{"formula": "Cu₃Zn(OH)₆Cl₂", "sg": "#166", "xc": "ML-r2SCAN shifted to the HSE06 gap", "lowest photon energy with direct absorption coefficient α_dir ≥ 10 μm⁻¹ [eV]": 4.40}